Values estimated by a neural network for materials that may not exist.

| Crystal | Symmetry | Case | Functional | Remark | ε(0/−) − E_v [eV] |
|---|---|---|---|---|---|
| CuAl3As2Se2 | P-4m2 | Mg on Al's site | ML-HSE06 | further charges may be stable | 0.11 |
| SrSn3S4 | Pm | Sr-site Li (Li_Sr) | ML-r2SCAN+rVV10 with HSE06 band edges | further charges may be stable | 0.00 |
| SrCaNBr | R3m | Sr-site Li (Li_Sr) | ML-HSE06 | further charges may be stable | 0.84 |
| ScAlO3 | Pnma | Sc-site La (La_Sc) | ML-r2SCAN with HSE06 band edges | further charges may be stable | 6.43 |
| BaMg3TiN4 | Cm | Al on Ti's site | ML-HSE06 | further charges may be stable | 0.45 |
| Ag2O3 | Fdd2 | O-site N (N_O) | ML-r2SCAN with HSE06 band edges | further charges may be stable | 1.78 |
| Sn2GeS3 | P2/c | S-site Mn (Mn_S) | ML-DD-RSH-CAM | further charges may be stable | 0.32 |
| Sr3(AlO3)As | P6_3/mmc | O-on-As antisite defect (O_As) | ML-DD-RSH-CAM | further charges may be stable | 2.70 |
| Cu3Ni4O7 | P1 | O-site N (N_O) | ML-r2SCAN with HSE06 band edges | further charges may be stable | 0.99 |
| SiS2 | P21/c | Al on Si's site | ML-HSE06 | further charges may be stable | 0.76 |
| NaAgO | R-3m | H interstitial defect (H_i) | ML-DD-RSH-CAM | further charges may be stable | 3.01 |
| AgZn3InS5 | P1 | S-site N (N_S) | ML-r2SCAN with HSE06 band edges | further charges may be stable | 0.36 |
| Hf3N4 | P6_3/m | Hf-on-N antisite defect (Hf_N) | ML-r2SCAN with HSE06 band edges | further charges may be stable | 2.65 |
| GeSe2 | Ibam | N on Se's site | ML-DD-RSH-CAM | further charges may be stable | 1.40 |
| In3AlP4 | P-43m | Al-site Mg (Mg_Al) | ML-HSE06 | further charges may be stable | 0.07 |
| ZnSiAsP | I2_12_12_1 | As-on-Si antisite defect (As_Si) | ML-r2SCAN with HSE06 band edges | further charges may be stable | 1.65 |
| BaCu2O2 | I4_1/amd | H interstitial defect (H_i) | ML-HSE06 | further charges may be stable | 2.02 |
| CaAl2P2 | P6_3/mmc | P-on-Al antisite defect (P_Al) | ML-HSE06 | further charges may be stable | 0.86 |
| Mg2ZnSeS2 | Cmc21 | B on Se's site | ML-HSE06 | further charges may be stable | 1.79 |
| RuS2 | P63/mmc | Dy on Ru's site | ML-r2SCAN+rVV10 with HSE06 band edges | further charges may be stable; 4f levels left out | 0.41 |
| Sr2MgTeO6 | C2/m | O-site P (P_O) | ML-HSE06 | further charges may be stable | 3.26 |
| PtGa2GeS4 | P1 | Ge vacancy (V_Ge) | ML-r2SCAN with HSE06 band edges | further charges may be stable | 0.61 |
| CuInO2 | R-3m | B on O's site | ML-HSE06 | further charges may be stable | 1.22 |
| ZnCO3 | R-3c | Cl on O's site | ML-r2SCAN with HSE06 band edges | further charges may be stable | 4.34 |